Estimates for ideal, clean interfaces

{"formula": "monoclinic In2Ge2O7 (110)/rhombohedral KPrO2 (0001) junction", "xc": "ML-r²SCAN+rVV10", "separation work [J/m2]": 0.9}